Machine-learning estimates, not calculations

{"formula": "monoclinic HfO2", "sg": "P21/c", "case": "extra, interstitial Be atom next to a N atom at an interstitial site", "xc": "ML-HSE06", "stabilization energy of the pair in Be_i(+2) + N_i(+2) → Be_i–N_i(+4) [eV]": -0.63}